Neural-network predictions for possibly hypothetical materials.

We ran ML-r2SCAN+rVV10 on MnRb₂Se₂S (space group #2) (at 300 K) and found that its κL (isotopically pure) is 0.61 W/mK.
When InTeI (space group #14) (at 300 K) is calculated with ML-r2SCAN+rVV10, the κL (isotopically pure) is 0.60 W/mK.
We ran ML-r2SCAN meta-GGA on BiSr₃O₃Br₃ (space group #62) (at 300 K) and found that its κL (isotopically pure) is 0.83 W/mK.
We ran ML-r2SCAN meta-GGA on BeSe (beryllium selenide) (space group #186) (temperature: 300) and found that its isotropic average of the lattice thermal conductivity tensor at 300 K without isotopic disorder (phonon Boltzmann equation, r2SCAN meta-GGA) is 142 W/mK.